We used a machine-learned model to estimate what the named method would give for every value below; these are not calculations or measurements. Some random noise has been added.

For the relaxed separation work (lower of the values for leaving the impurity on the film or on the substrate) for Ti-ended lead titanate (100) covered first with boron impurities at 7.7e14 cm⁻² and then with cobalt(0001) (remark: not checked against measurements), the ML-r²SCAN value is 2.59 J/m2.
The relaxed interfacial work of separation obtained with ML-r²SCAN for the sodium(110)/Si-ended cobalt monosilicide (111) stack with 1.10 ML of hydrogen between the layers (remark: not checked against measurements) is about 1.3 J/m2.
This section concerns the antimony(0001)/tungsten dioxide (111) stack with sulfur at 6.4 atoms per nm² between the layers (remark: not checked against measurements), whose work of adhesion (energy per area to part the interface into relaxed surfaces, leaving the impurity where the energy is lower) in ML-r²SCAN is 0.0 J/m2.
The ML-r²SCAN data give the work of adhesion (energy per area to part the interface into relaxed surfaces, leaving the impurity where the energy is lower) for Al3Sc(111) on Al-ended vanadium aluminum carbide (0001) with 3.2 atoms/nm² of boron trapped beneath the film (remark: not checked against measurements) as 2.4 J/m2.
Applied to chromium(110) on α-cristobalite-type silica(101) with fluorine impurities at 1.1e15 cm⁻² where the two meet (remark: not checked against measurements), ML-r²SCAN gives the work of separation after relaxation as 0.20 J/m2.
Turning to titanium nitride (001) on Ti-ended titanium aluminum carbide 312 (0001) with oxygen at 0.14 monolayer coverage trapped beneath the film (remark: this method has passed no lab check, and failed one on pairs that react), the ML-r²SCAN+rVV10 relaxed work of separation amounts to 1.7 J/m2.
Method: ML-r²SCAN; property: work of separation (relaxed, with the impurity staying on whichever surface gives the lower energy); structure: the lanthanum(111)/tantalum monoboride (111) junction incorporating 5.9 atoms/nm² of magnesium (remark: not checked against measurements); value: 1.90 J/m2.
ML-r²SCAN puts the impurity-modified work of separation for a layer of tin(100) on a substrate of molybdenum diboride (10-14) with aluminum at 0.40 monolayer coverage sandwiched between them (remark: not checked against measurements) at 1.0 J/m2.
For the work of adhesion (energy per area to part the interface into relaxed surfaces, leaving the impurity where the energy is lower) for an overlayer of CuZn(110) on gallium nitride (10-10) with nitrogen impurities at 3.0e14 cm⁻² at the buried interface (remark: not checked against measurements), the ML-r²SCAN value is 1.3 J/m2.
Method: ML-r²SCAN+rVV10; property: relaxed adhesion energy (work per area to split the interface, minimized over which surface keeps the impurity); structure: gold(001)/dinickel boride (112) with 1.3e15 atoms/cm² of oxygen between film and substrate (remark: this method has passed no lab check, and failed one on pairs that react); value: 0.61 J/m2.
Turning to the interface between AgMg(110) and molybdenum diboride (10-14) containing chlorine at 2/3 monolayer coverage (remark: not checked against measurements), the ML-r²SCAN interfacial work of separation amounts to 0.2 J/m2.
Modelling the nickel(111)/yttrium oxide (110) interface after the addition of magnesium at a dose of 8.8e14 cm^-2 (remark: not checked against measurements) with ML-r²SCAN, one finds that the relaxed separation work (lower of the values for leaving the impurity on the film or on the substrate) is 1.2 J/m2.
We consider the silver(111)/Ta-ended ε-TaN-type tantalum nitride (0001) stack with a sheet density of 8.6e14 boron atoms per cm² between the layers (remark: not checked against measurements), for which the ML-r²SCAN relaxed work of separation (cost per unit area of detaching the film, with the impurity on the more favourable face) is 1.9 J/m2.
Using ML-r²SCAN+rVV10, we find that the relaxed adhesion energy (work per area to split the interface, minimized over which surface keeps the impurity) for calcium oxide (001) coated with copper(111), with nitrogen at 1/2 monolayer coverage at the boundary (remark: this method failed a lab check: a work of adhesion's change between two substrates) is about 0.28 J/m2.
In the ML-r²SCAN description of the molybdenum(110)/Co-ended cobalt monosilicide (111) junction incorporating oxygen at an areal density of 7.0 nm^-2 (remark: not checked against measurements), the relaxed work of separation (cost per unit area of detaching the film, with the impurity on the more favourable face) is 1.4 J/m2.
ML-r²SCAN+rVV10 | the ruthenium(0001)/O-ended PdCoO2(0001) interface with hydrogen at 0.86 monolayer coverage (remark: this method has passed no lab check, and failed one on pairs that react) | relaxed separation energy per unit area | 1.8 J/m2
